In place of calculations or measurements, all entries below give a machine-learned model's estimate of what the named method would yield. Some random noise has been added.

The ML-estimated DFT-HSE06 value of the complex binding energy (neutral pair from neutral constituents, isolated defects minus complex) for the gold–hydrogen complex (AuHf–HO) in o-HfO2 (#29) is about 1.4 eV.
For the hafnium–bromine complex (Hfᵢ–Br(N)) in GaN, ML-estimated DFT-HSE06 gives the binding energy (positive if they attract) (between neutral defects) as about -1.2 eV.
Entry for the Sr–Si complex (Sr_{Hf}–Si_{Hf}) in ordered Hf0.5Zr0.5O2 (Pc, an ordered alloy): ML-estimated DFT-HSE06 binding energy (positive if they attract) (between neutral defects) = 1.1 eV.
In ML-estimated DFT-HSE06, the pair binding energy (neutral pair from neutral constituents, energy released on pairing) associated with the Zr_i–H_i pair in zinc telluride is 2.3 eV.
If ML-estimated DFT-HSE06 is used for the complex formed by a sulfur substitutional on oxygen and interstitial scandium in monoclinic zirconia, the resulting E$_b$ for neutral defects (isolated defects minus complex) is about 0.2 eV.
The value we adopt for the ML-estimated DFT-HSE06 pairing energy for neutral defects (isolated defects minus complex) of the complex formed by a Fe interstitial and a vanadium interstitial in sinoite (Si2N2O) is 2.6 eV.
For a vacancy of O next to interstitial Ag in HfZrO4 (Pc, an ordered alloy), ML-estimated DFT-HSE06 gives the complex binding energy (isolated defects minus complex) for neutral pair from neutral constituents as 2.4 eV.
The table lists the ML-estimated DFT-HSE06 binding energy (> 0 is attractive) for neutral defects for As on Al's site next to La on Al's site in α-Al2O3 (R-3c) as 1.0 eV.
We report the ML-estimated DFT-HSE06 binding energy (positive if they attract) (between neutral defects) for interstitial C next to interstitial Cr in zinc-blende GaSb (F-43m) as 2.9 eV.
If you need the pairing energy for neutral pair from neutral constituents (positive if bound) for Te on O's site next to interstitial Au in cubic Sc2O3 (Ia-3), ML-estimated DFT-HSE06 gives 0.7 eV.
Question: For the Pt-Ru pair (Pt_Ga–Ru_i) in GaAs, what is the E_b for neutral defects (> 0 is attractive) in ML-estimated DFT-HSE06? Answer: 1.18 eV.
Going by ML-estimated DFT-HSE06, the E_bind (neutral pair from neutral constituents, positive means attraction) for interstitial Li next to interstitial Pd in cubic Sc2O3 (Ia-3) should be 1.45 eV.
Going by ML-estimated DFT-HSE06, the binding energy (positive if they attract) (between neutral defects) for the H<sub>i</sub>–Ag<sub>i</sub> center in antiferrodistortive O<sub>3</sub>SrTi should be 0.6 eV.
For a system consisting of C on P's site next to Y on Ga's site in zinc-blende GaP (F-43m), the ML-estimated DFT-HSE06 binding energy for neutral defects (positive = bound) is about 0.6 eV.
Our ML-estimated DFT-HSE06 estimate of the binding energy (positive if they attract) (between neutral defects) for Cl on Se's site next to interstitial H in zinc-blende ZnSe (F-43m) is 1.3 eV.
